ML-r2SCAN gives Pd4AuIn (space group P4/mmm) an E_form of -0.32 eV atom⁻¹.
ML-r²SCAN+U predicts that triclinic Ca₈Fe₅Ir₃O₂₀ (space group P1) has a hole effective mass m_h* of 7.8 m0.
ML-r2SCAN predicts that the Cu(Te) alloy at 550 K has a GB segregation free energy of -0.95 eV.
ML-r²SCANh gives SrSiBi2O6 (space group C2/c) (remark: without LO-TO splitting) a maximum zone-center phonon frequency (no LO-TO splitting) of 946 cm-1.
ML-r²SCAN+rVV10 gives the (010) surface of orthorhombic Rb₂Ba₄Sr₂Ti₇O₂₀Br₂ (space group Fmm2) an ionization potential (IP) of 5.93 eV.
ML-r2SCAN predicts that orthorhombic CaYGa₆ (space group Pmm2) has an E_form of -0.46 eV atom⁻¹.
ML-r²SCAN with HSE06's shift gives amorphous Ba26Ga7Se67 (remark: a learned potential made the glass; this method failed a lab check) an estimated optical band gap E_g from the Tauc plot of 1.98 eV.
an ML model of a dielectric-dependent hybrid + spin-orbit coupling gives Sr0.5Ca0.5SnO3/Ba0.5Sr0.5GeO3 on BaTiO3(001) (remark: this method failed a lab check) an E_v(Sr₀.₅Ca₀.₅SnO₃) - E_v(Ba₀.₅Sr₀.₅GeO₃) of -0.94 eV.